Machine-learning estimates, not calculations

According to ML-estimated r2SCAN+rVV10, Ni3C(01-12) [R-3c] on Hf2Ge(211) [I4/mcm] has a separation work of 4.12 J/m2.

According to ML-estimated r2SCAN+rVV10, RbCl(100) [Fm-3m] on LaN(100) [Fm-3m] has a separation work of 0.28 J/m2.

According to ML-estimated r2SCAN+rVV10, Sc2Te3(001) [Fddd] on CdS(11-20) [P6_3mc] has a separation work of 0.42 J/m2.

According to ML-estimated r2SCAN+rVV10, KLaO2(0001) [R-3m] on ZnS(110) [F-43m] has a separation work of 0.19 J/m2.

According to ML-estimated r2SCAN+rVV10, LaRh2(111) [Fd-3m] on CrB4(001) [Pnnm] has a separation work of 3.2 J/m2.

According to ML-estimated r2SCAN+rVV10, an Au(001) coating on niobium monoxide-structured NbO(110) (remark: this method has passed no lab check, and failed one on pairs that react) has an ideal work of separation (W_sep) of 2.6 J/m2.

According to ML-estimated r2SCAN+rVV10, I4/mcm W5Si3(101) on Pm-3m YAg(100) has a separation work of 3.73 J/m2.

According to ML-estimated r2SCAN+rVV10, La(001) on HfGeO4(112) (scheelite structure) (remark: this method failed a lab check: a work of adhesion's change between two substrates) has an ideal work of separation (W_sep) of 2.82 J/m2.